| Compound | Symmetry | Case | Theory | Remark | Result |
|---|---|---|---|---|---|
| Fe5Si3–Si (001) interface, with B segregated at the interface | - | - | ML-r2SCAN with HSE06 band edges | this method failed a lab check | n-type Schottky barrier 0.6 eV |
| amorphous Si0.38Al0.33Sr0.29O1.55 | - | - | ML-r2SCAN meta-GGA | a learned potential made the glass | formation energy -3.1 eV per atom |
| triclinic Cd7 Co2 La16 Ni14 Ru1 | P1 | - | ML-r2SCAN meta-GGA | - | bulk modulus K 60 GPa |
| monoclinic Al1 Ni1 Pd2 | Pc | - | ML-r2SCAN meta-GGA | - | average linear thermal expansion coefficient at room temperature 12 10⁻⁶/K |
| orthorhombic Cr1 W8 | Amm2 | - | ML-DFT (PBEsol) | - | ρ(300 K) 7 micro-ohm cm |
| RbKPaBr6 | P-31c | - | ML-HSE06 hybrid DFT | - | estimated VBM–CBM gap 3.4 eV |
| monoclinic F8 Mg1 Y2 | C2/m | - | ML-r2SCAN meta-GGA | - | static dielectric constant ε0 8 |
| monolayer GeSe on As(01-12) | - | - | ML-r2SCAN+rVV10 with HSE06 band edges | this method failed a lab check | n-type Schottky barrier 1.2 eV |
| monoclinic Al3 Cu7 Sr2 | P2/m | - | ML-r2SCAN meta-GGA | - | estimated VBM–CBM gap 0.0 eV |
| crystalline Ti3MoN4 on an amorphous Al2O3 substrate, with 7 O/nm² at the interface | - | - | ML-r2SCAN meta-GGA | a learned potential made the glass | unrelaxed work of separation 3.7 J/m^2 |
| tetragonal Mn2 N2 Ra1 | I4/mmm | - | ML-r2SCAN meta-GGA | - | estimated VBM–CBM gap 0.2 eV |
| 1L-WSSe (Se side down) in contact with Tl (10-10) | - | - | ML-r2SCAN+rVV10 | - | unrelaxed work of separation W_sep 0.4 J/m^2 |
| tetragonal Al1 Cu2 In1 S4 | I-42m | B in an interstitial position (B(i)), in the growth that favours it most | ML-r2SCAN with HSE06 band edges | further charges may be stable | formation energy with the Fermi level at midgap 3.5 eV |
| Ni6Ag5Sb | Immm | (012) surface | ML-r2SCAN meta-GGA | - | work function Φ 4.5 eV |
| KCuHgF6 | P312 | Cu on K's site | ML-DD-RSH-CAM | further charges may be stable | trap level Et − Ev (0/+) 4.6 eV |
| monoclinic Co6 Ga19(131) surface | C2/m | - | ML-RPBE | - | carbon adsorption energy calculated with the RPBE functional 2.6 eV |
| α-Al (100) contact on orthorhombic Si2CN4 (100) | - | - | ML-r2SCAN+rVV10 with HSE06 band edges | this method failed a lab check | n-type Schottky barrier 2.8 eV |
| monoclinic Br12 Cs1 Fr1 Ta2 | C2 | - | ML-HSE06 hybrid DFT | - | estimated VBM–CBM gap 3.0 eV |
| tetragonal Cl5 I2 K3 Mn2 | I4/mmm | - | ML-r2SCAN+U+rVV10 | - | ΔEf -1.8 eV per atom |
| MgRuPtGa | F-43m | (110) surface | ML-r2SCAN meta-GGA | - | γ_surf 1.8 J/m^2 |
| monolayer GeSe on CuZn(110) | - | - | ML-r2SCAN+rVV10 | - | unrelaxed work of separation W_sep 1.1 J/m^2 |
| rhombohedral H35C32Se4 | R3 | - | ML-r2SCAN+rVV10 | - | average electron effective mass 5 m_0 |
| orthorhombic Al1 Pb2 Sm2 | Cmmm | - | ML-r2SCAN meta-GGA | - | rigidity modulus 31 GPa |
| cubic Ac1 V1 | Pm-3m | - | ML-r2SCAN meta-GGA | - | ΔEf 0.3 eV per atom |